{"formula": "SnGd12O20", "sg": "I23, no. 197", "xc": "ML-DFT-r2SCAN", "static relative permittivity": 18.6}
{"formula": "TaFeSr2O6", "sg": "P21/c, no. 14", "xc": "ML-r2SCAN+U and HSE06", "static relative permittivity": 38.3}
{"formula": "ordered Sc0.125Al0.875N", "sg": "Cm, no. 8", "xc": "ML-r2SCANh", "static relative permittivity": 8.7}
{"formula": "PbOS", "sg": "P3m1, no. 156", "xc": "ML-r2SCAN and r2SCAN+rVV10", "static relative permittivity": 29.8}